{"compound": "ScMo2O6", "space_group": "P42/mnm", "system": "neutral O vacancy, O-rich", "method": "ML-r²SCAN", "formation energy [eV]": 4.94}
{"compound": "Cs₂PtI₅", "space_group": "Cmmm", "method": "ML-r²SCAN+rVV10", "predicted band gap [eV]": 0.03}
{"compound": "BaLaCoNbO₆(221̄) slab", "space_group": "P1", "system": "from the bulk band edges", "method": "ML-r²SCAN+U", "ionization energy [eV]": 5.43}
{"compound": "Cs₂PdBr₄", "space_group": "P6₃/mmc", "method": "ML-r²SCAN+rVV10", "hole mass [m_e]": 8.1}